Surrogate-model predictions

Q: What does ML-estimated r²SCAN+rVV10 give for Cu(111) on top of Al(110)?
A: The ideal work of separation is 2.67 J/m^2.

Q: What does ML-estimated r²SCAN+rVV10 give for P63/mmc Zn(10-10) on P63/mcm Ti5Si3(10-10)?
A: The ideal work of separation is 3.38 J/m^2.